Estimated by a model fitted to DFT

At the estimated HSE06 level, a La_Ga-Hf_Ga pair in wurtzite GaN (space group P63mc) shows an E_bind (energy released on pairing) for Hf_Ga^+ + La_Ga^0 → (Hf_Ga–La_Ga)^+ of 0.12 eV.
According to surrogate HSE06, migration of the Zr_B–V_B pair in zinc-blende BAs (space group F-43m) (q=-2) has a migration barrier of 3.97 eV.
At the ML-predicted HSE06 level, a P_Cu-Nb_Cu pair in cuprite (Cu2O) shows an E_bind (energy released on pairing) for neutral pair from neutral constituents of -0.85 eV.
At the estimated r²SCAN level, Cu hopping between interstitial positions in corundum Al2O3 (space group R-3c) (q=0) shows a migration barrier of 1.49 eV.
At the estimated HSE06 level, a F_i-Ta_Sc pair in cubic Sc2O3 shows an E_bind (energy released on pairing) for neutral pair from neutral constituents of 3.99 eV.
At the estimated HSE06 level, a Co_i-V_Cd pair in zinc-blende CdTe (remark: shallow levels aren't counted) shows an E(0/-) - E_VBM of 0.72 eV.
At the surrogate HSE06 level, migration of the As_O–V_O pair in bixbyite In2O3 (space group Ia-3) (q=-1) shows a migration barrier of 2.96 eV.
At the ML-HSE06 level, a Si_Sn-Mg_Sn pair in cassiterite (SnO2) shows an E_bind (energy released on pairing) for Fermi level at the conduction band minimum of 0.27 eV.
According to estimated HSE06, Cl on N's site next to Ti on B's site in BN (space group F-43m) (remark: shallow levels aren't counted) has an E(3+/2+) - E_VBM of 1.84 eV.
According to surrogate r²SCAN, Hf hopping between interstitial positions in bulk 2H-WSe2 (space group P63/mmc) (q=+2) has a migration barrier of 1.67 eV.
At the ML-estimated HSE06 level, a Si_N-Se_N pair in β-Si3N4 shows an E_bind (energy released on pairing) for Se_N^- + Si_N^- → (Se_N–Si_N)^2- of 0.22 eV.
At the ML-HSE06 level, a V_Si-Zr_Si pair in Si2N2O (space group Cmc21) (remark: shallow levels aren't counted) shows an E(2-/3-) - E_VBM of 4.09 eV.
At the ML-predicted HSE06 level, a Mg_Ge-Ca_Ge pair in rutile GeO2 (remark: shallow levels aren't counted) shows an E(+/0) - E_VBM of 0.23 eV.
According to ML-predicted r²SCAN, vacancy-mediated vanadium diffusion on the Si sublattice in 3C-SiC (space group F-43m) (q=-2) has a migration barrier of 3.86 eV.
According to ML-estimated HSE06, As on In's site next to O on P's site in zinc-blende InP (space group F-43m) has an E_bind (energy released on pairing) for As_In^0 + O_P^0 + e⁻ → (As_In–O_P)^- of 1.22 eV.
At the estimated HSE06 level, a Si_i-Cu_i pair in quartz (SiO2) (space group P3221) shows an E_bind (energy released on pairing) for Cu_i^- + Si_i^- → (Cu_i–Si_i)^2- of 0.5 eV.
According to estimated HSE06, migration of the Br_N–V_N pair in wurtzite AlN (space group P63mc) (q=+3) has a migration barrier of 4.62 eV.
According to ML-estimated r²SCAN, Zr migration by the interstitial mechanism in ZnSe (space group F-43m) (zinc-blende, charge 0) has a migration barrier of 1.28 eV.
At the ML-predicted HSE06 level, a Mn_i-Si_Sn pair in alpha-SnO (remark: shallow levels aren't counted) shows an E(2+/+) - E_VBM of 0.45 eV.
According to ML-estimated HSE06, P on Ga's site next to interstitial Zn in InGaZnO4 (space group P2/m) (an ordered alloy) has an E_bind (energy released on pairing) for neutral pair from neutral constituents of 1.3 eV.
According to ML-HSE06, a Co_i-Se_O pair in monoclinic ZrO2 (remark: shallow levels aren't counted) has an E(+/0) - E_VBM of 3.93 eV.
According to ML-estimated HSE06, a Sn_Si-Ag_Si pair in Si-I (remark: shallow levels aren't counted) has an E(+/0) - E_VBM of 0.2 eV.
At the surrogate HSE06 level, a V_O-Zr_Zn pair in wurtzite ZnO (space group P63mc) shows an E_bind (energy released on pairing) for Zr_Zn^2+ + V_O^0 → (Zr_Zn–V_O)^2+ of -0.3 eV.
At the surrogate HSE06 level, a Cu_i-V_Hf pair in m-HfO2 (remark: shallow levels aren't counted) shows an E(-/2-) - E_VBM of 1.9 eV.
At the estimated HSE06 level, C on O's site next to interstitial vanadium (V, which isn't a vacancy) in beta-Ga2O3 (space group C2/m) (remark: shallow levels aren't counted) shows an E_CBM - E(+/0) of 0.62 eV.
At the surrogate HSE06 level, a Mo_La-Ca_La pair in hexagonal La2O3 (space group P-3m1) shows an E_bind (energy released on pairing) for neutral pair from neutral constituents of 3.5 eV.
At the estimated HSE06 level, a V_S-C_S pair in zinc-blende ZnS (remark: shallow levels aren't counted) shows an E_CBM - E(2+/+) of 2.98 eV.
According to ML-estimated HSE06, B on Ce's site next to Li on Ce's site in ceria (CeO2) (space group Fm-3m) (remark: shallow levels aren't counted) has an E(2-/4-) - E_VBM of 1.74 eV.
At the ML-HSE06 level, I on O's site next to In on Hf's site in HfZrO4 (space group Pc) (an ordered alloy) (remark: shallow levels aren't counted) shows an E(2+/0) - E_VBM of 1.27 eV.
At the surrogate HSE06 level, migration of the La_Al–V_Al pair in zinc-blende AlAs (space group F-43m) (q=-3) shows a migration barrier of 2.34 eV.
According to ML-predicted HSE06, a Ni_Y-La_Y pair in cubic Y2O3 has an E_bind (energy released on pairing) for La_Y^+ + Ni_Y^+ → (La_Y–Ni_Y)^2+ of 0.36 eV.
At the surrogate HSE06 level, a La_Si-Be_Si pair in HfSiO4 (space group I41/amd) (remark: shallow levels aren't counted) shows an E(-/2-) - E_VBM of 2.36 eV.